These calculated values have been blurred a little, so none is exact

A fluorine atom occupying an oxygen lattice site next to a tungsten atom occupying an indium lattice site in InGaZnO4 (space group P2/m) (an ordered alloy) was studied in approximate HSE (remark: F_O–W_In(+4) may not be converged), where its (+4/+3) level's depth below the conduction band minimum equals 1.7 eV.

Sn on Zn's site next to a vacancy of Zn in wurtzite ZnO (space group P63mc) was studied in approximate HSE, where its (+2/+1) level's depth below the conduction band minimum equals 2.84 eV.